# Learned estimates of DFT results for real and hypothetical materials (not calculations)

compound; functional; remark; W_sep (unrelaxed) [J m-2]
GaPd gate on a-SiO2; ML-DFT-r2SCAN; a learned potential made the glass; 0.08
largely disordered AgCd gate on a-Al2O3; ML-DFT-r2SCAN; a learned potential made the glass; 0.68
largely disordered BaPd on amorphous ZrO2; ML-DFT-r2SCAN; a learned potential made the glass; 2.68
OsW gate on a-SiO2; ML-DFT-r2SCAN; a learned potential made the glass; 1.45
crystalline Ir3Zn gate on a-Al2O3, interfacial oxygen 2 nm⁻²; ML-DFT-r2SCAN; a learned potential made the glass; 1.48
crystalline NiRe gate on a-SiO2; ML-DFT-r2SCAN; a learned potential made the glass; 1.05
CdCa gate on a-Al2O3; ML-DFT-r2SCAN; a learned potential made the glass; 2.28
crystalline Au3Mo gate on a-HfO2, interfacial oxygen 4.5 nm⁻²; ML-DFT-r2SCAN; a learned potential made the glass; 2.54
crystalline ZrTi on amorphous Al2O3 with 7 O/nm² between them; ML-DFT-r2SCAN; a learned potential made the glass; 2.42
crystalline NbN gate on a-SiO2; ML-DFT-r2SCAN; a learned potential made the glass; 1.10
Sb3Mo on amorphous ZrO2 with 7 O/nm² between them; ML-DFT-r2SCAN; a learned potential made the glass; 2.08
crystalline Ti3W on amorphous Al2O3; ML-DFT-r2SCAN; a learned potential made the glass; 4.09
Be3Si gate on a-Al2O3; ML-DFT-r2SCAN; a learned potential made the glass; 2.44
TiY gate on a-SiO2; ML-DFT-r2SCAN; a learned potential made the glass; 3.22
InAl on amorphous ZrO2; ML-DFT-r2SCAN; a learned potential made the glass; 1.37
Hf3Be gate on a-Al2O3; ML-DFT-r2SCAN; a learned potential made the glass; 3.79
WSr on amorphous ZrO2; ML-DFT-r2SCAN; a learned potential made the glass; 2.73
crystalline HfYN2 gate on a-Al2O3; ML-DFT-r2SCAN; a learned potential made the glass; 1.72
MgTa gate on a-ZrO2; ML-DFT-r2SCAN; a learned potential made the glass; 2.10
Ti3Mn gate on a-ZrO2; ML-DFT-r2SCAN; a learned potential made the glass; 4.31
crystalline W3MoC4 gate on a-HfO2, interfacial oxygen 4.5 nm⁻²; ML-DFT-r2SCAN; a learned potential made the glass; 3.46
largely disordered LaMo gate on a-ZrO2; ML-DFT-r2SCAN; a learned potential made the glass; 4.01
InCd gate on a-HfSiO4; ML-DFT-r2SCAN; a learned potential made the glass; 0.27
WTi gate on a-ZrO2; ML-DFT-r2SCAN; a learned potential made the glass; 4.08
CoTa gate on a-Al2O3; ML-DFT-r2SCAN; a learned potential made the glass; 2.57
largely disordered Sr3Cr gate on a-ZrO2, interfacial oxygen 2 nm⁻²; ML-DFT-r2SCAN; a learned potential made the glass; 3.65
crystalline Hf3ZrN4 on amorphous ZrO2; ML-DFT-r2SCAN; a learned potential made the glass; 2.94
NbAu on amorphous HfSiO4; ML-DFT-r2SCAN; a learned potential made the glass; 0.62
Be3Rh on amorphous SiO2; ML-DFT-r2SCAN; a learned potential made the glass; 2.18
Ag3In on amorphous HfSiO4 with 7 O/nm² between them; ML-DFT-r2SCAN; a learned potential made the glass; 2.26
Ir3Co on amorphous HfO2; ML-DFT-r2SCAN; a learned potential made the glass; 1.97
crystalline TaN on amorphous SiO2; ML-DFT-r2SCAN; a learned potential made the glass; 0.58